# Neural-network predictions for real and hypothetical materials (not simulated directly)

Fm-3m Rb2PtCl6(110)/I4/mcm BaTe2(112) heterojunction / ML-r2SCAN+rVV10 with HSE06 band edges / ΔE_v (Rb2PtCl6 relative to BaTe2) -2.62 eV
film of P21212 Pd7Se4(010) on Pnma LaYO3(100) / ML-r2SCAN+rVV10 with HSE06 band edges (remark: this method failed a lab check) / Φ_Bn 3.73 eV
amorphous La0.86Y0.14O0.766N0.49 / ML-r2SCAN+rVV10 (remark: a learned potential made the glass) / energy of formation ΔE_f -2.70 eV/atom
monoclinic K2ZnCoO4 (space group Pc, #7), (0 1 1) facet / ML-r2SCAN meta-GGA / valence band maximum below the vacuum level 3.82 eV
amorphous 43.5ZrO2–38.8HfO2–17.6Al2O3 (mol%) / ML-r2SCAN with HSE06's shift (remark: a learned potential made the glass; this method failed a lab check) / predicted optical band gap (Tauc) 5.34 eV
cubic Mn3Co2 (space group P4132, #213), neutral vacancy on the Mn sublattice (VMn), Mn-rich / ML-r2SCAN meta-GGA / defect formation energy 1.71 eV
LaPb3 contact on 4H-SiC(000-1) / ML-r2SCAN with HSE06 band edges (remark: this method failed a lab check) / Φ_Bn 2.44 eV
tetragonal copper manganese tin sulfide (Cu2MnSnS4) (space group I-42m, #121), at 300 K / ML-r2SCAN meta-GGA / isotopically pure κ_ph 7.2 W/(m K)
orthorhombic BaLaAgS3 (space group Cmcm, #63), (0 1 0) facet / ML-r2SCAN+rVV10 / valence band maximum below the vacuum level 3.42 eV
BaTa3IrF8 (space group P-1) / ML-r2SCAN meta-GGA / formation energy per atom -2.90 eV/atom
rhombohedral Mg2BrCl3 (space group R-3m, #166), Al substituting for Mg (AlMg) / ML-HSE06 hybrid DFT (remark: further charges may be stable) / charge-state transition level (0/+1) referenced to the VBM 5.00 eV
monoclinic Zr8PtZn2 (space group C2/m, #12) / ML-r2SCAN meta-GGA / G 37.3 GPa
crystalline Mo3WN4 on top of a-HfO2 / ML-r2SCAN meta-GGA (remark: a learned potential made the glass; this method failed a lab check) / metal gate effective work function 4.30 eV
Sr2GaAlTe5 (space group Cmc21) / ML-HSE06 with spin-orbit coupling where it matters, over all directions / effective mass of electrons 0.31 m₀
Immm CsO(010) on F-43m SiGe(110) / ML-r2SCAN+rVV10 with HSE06 band edges / ΔE_v (CsO relative to SiGe) -0.85 eV
monoclinic SrCa3Pd2 (space group C2/m, #12), (1 0 0) facet / ML-r2SCAN meta-GGA / work function 2.70 eV